Surrogate-model predictions

* wurtzite GaN, defect pair of substitutional La on the Ga site and the N vacancy: ML-estimated HSE06 (remark: shallow levels aren't counted) donor level (+1/0) above E_v 2.77 eV
* monoclinic HfO2 in P21/c, W on Hf's site next to interstitial C: estimated HSE06 (remark: shallow levels aren't counted) transition level (+5/+4) above E_v 2.16 eV